InCrWO$_6$ in P-31c, No. 163 by ML-r²SCAN+U and HSE06 => electronic permittivity 4.93